ZrScTi4InGa (P4/mmm) by ML-r²SCAN → ρλ along the worst axis 32.9 ×10⁻¹⁶ Ω m²
TiRh2Ag3 (P4mm) by ML-r²SCAN → ρλ along the worst axis 24.0 ×10⁻¹⁶ Ω m²
Y3La2Rh4 (P21/c) by ML-r²SCAN → ρλ along the worst axis 39.7 ×10⁻¹⁶ Ω m²
manganese aluminium boride (P4/mbm) by ML-r²SCAN → ρλ along the worst axis 40.0 ×10⁻¹⁶ Ω m²
Cu9Ga2Bi (P6/mmm) by ML-r²SCAN → ρλ along the worst axis 13.1 ×10⁻¹⁶ Ω m²
ScPdSe (Pnma) by ML-r²SCAN → ρλ along the worst axis 48.3 ×10⁻¹⁶ Ω m²
Sc2Ga11Co4Mo2S (C2/c) by ML-r²SCAN → ρλ along the worst axis 63 ×10⁻¹⁶ Ω m²
La3Mg7Mn4 (C2/m) by ML-r²SCAN → ρλ along the worst axis 49.2 ×10⁻¹⁶ Ω m²